The material of interest, Ba2 O8 Si1 Ti2, has an ML-estimated melting point of 1700 K. Likewise, Br3 Rh1 possesses an ML-estimated melting point of 718 K.